Estimates for ideal, clean interfaces

Calculations on I41/amd YSi2(001)/Pnma La2TiO5(100) with ML-r2SCAN+rVV10 (remark: this method failed a lab check: work of separation) yield a separation work of 1.51 J m-2.

Calculations on P63/mmc Os(0001)/I4/mcm W5Si3(110) with ML-r2SCAN+rVV10 yield a separation work of 5.95 J m-2.